Estimated by a model fitted to DFT

film of tetragonal FePt(101) on orthorhombic CaSO4(100) by ML-r2SCAN+rVV10 (remark: this method failed a lab check: work of separation) -> work of separation 0.5 J/m²